Q: What does ML-DFT-r2SCAN give for V3GeSb2 (P6/mmm)?
A: The estimated energy gap is 0.0 eV.

Task: estimate the ML-DFT-r2SCAN result for Mn2FeCoAsP (Cmmm).
Answer: estimated energy gap 0.0 eV

Q: What does ML-DFT-r2SCAN give for Mg5As4 (C2/m)?
A: The estimated energy gap is 0.5 eV.

Task: estimate the ML-DFT-r2SCAN result for Ba2PtO4 (I4/mmm).
Answer: estimated energy gap 0.0 eV

Q: What does ML-r2SCAN+rVV10 give for Na2SrNb2O7 (I4/mmm)?
A: The estimated energy gap is 2.0 eV.

Task: estimate the ML-DFT-r2SCAN result for Ta4Pt5Sn4Ge (I-4).
Answer: estimated energy gap 1.1 eV

Q: What does ML-DFT-r2SCAN give for HgCdZn2S4 (I-42m)?
A: The estimated energy gap is 1.5 eV.

Task: estimate the ML-DFT-r2SCAN result for Sc2TeSe2 (Immm).
Answer: estimated energy gap 0.9 eV

Task: estimate the ML-r2SCAN+rVV10 result for USiI (P-3m1).
Answer: estimated energy gap 0.0 eV

Task: estimate the ML-r2SCAN+rVV10 result for Zr2Al2O7 (R3).
Answer: estimated energy gap 4.6 eV

Task: estimate the ML-DFT-r2SCAN result for Co3SnSi (Pmm2).
Answer: estimated energy gap 0.0 eV

Task: estimate the ML-r2SCAN+U result for Ca3VF6 (Ia-3).
Answer: estimated energy gap 1.9 eV